Approximate values: calculated results with some random noise added.

[approximate PBE0] The binding energy Eb (positive if bound) for Zr_Al^{+} + H_i^{+} -> (Zr_Al-H_i)^{2+} for Zr on Al's site next to interstitial H in alpha-Al2O3 (R-3c) is 0.2 eV.
Estimated binding energy Eb (positive if bound) for Na_Mg^{-} + Sc_Mg^{+} -> (Na_Mg-Sc_Mg)^{0} for a Sc–Na defect pair (Sc_Mg–Na_Mg) in rock salt magnesium oxide (approximate r²SCAN): 0.78 eV.
For reference, the approximate PBE0 binding energy Eb (positive if bound) for Sc_Hf^{-} + Sr_Hf^{2-} -> (Sc_Hf-Sr_Hf)^{3-} for a Sr–Sc defect pair (Sr_Hf–Sc_Hf) in monoclinic hafnium oxide is about -0.38 eV.
In approximate HSE, the binding energy Eb (positive if bound) for Fermi level in the middle of the gap associated with a H–vacancy defect pair (H_i–Va_Hf) in HZO (HfZrO4) (Pc, monoclinic, alloy with ordered site occupancy) (remark: v_Hf can rearrange into a lower defect) is about 2.3 eV.
Going by approximate HSE, the binding energy Eb (positive if bound) for Fermi level at the conduction band minimum for a S–Be defect pair (S_N–Be_Ga) in wurtzite gallium nitride should be about 1.56 eV.
The binding energy Eb (positive if bound) for Fermi level in the middle of the gap for N on O's site next to W on Hf's site in HfZrO4 (Pc, an ordered alloy) (remark: a level of N_O–W_Hf may be missing), according to approximate HSE, is 1.77 eV.
Applied to a Mg–Cl defect pair (Mg_Al–Cl_O) in α-alumina (remark: the host may rearrange around Cl_O(-1)), approximate HSE gives the binding energy Eb (positive if bound) for Fermi level at the conduction band minimum as 0.0 eV.
The predicted binding energy Eb (positive if bound) for C_O^{2-} + W_Hf^{+} -> (C_O-W_Hf)^{-} for a W–C defect pair (W_Hf–C_O) in HZO (HfZrO4) (Pc, monoclinic, alloy with ordered site occupancy), using approximate r²SCAN, is 1.49 eV.
For the binding energy Eb (positive if bound) for N_C^{+} + P_Si^{+} -> (N_C-P_Si)^{2+} of N on C's site next to P on Si's site in 3C-SiC (F-43m), approximate HSE yields about -1.29 eV.
